Output of a DFT surrogate for known or invented materials (not simulated directly).

CaScGeN3 [P2_1, no. 4] was studied in ML-r2SCAN meta-GGA, where its largest piezoelectric shear constant d equals 19 pC/N.
Within ML-r2SCAN and PBEsol+U, Y4MnOSe6 [P6_3mc, no. 186] is found to have a largest piezoelectric shear constant d of 13 pC/N.